Neural-network predictions:

Compound & Symmetry & Case & Method & Ionization energy [eV] \\
\hline
Li3YSe3 & R-3 & (21-34) surface, from the bulk band edges & ML-HSE06 & 5.63 \\
InSbO$_{3}$ & No. 62 & (101) slab, from the bulk band edges & ML-HSE06 & 5.72 \\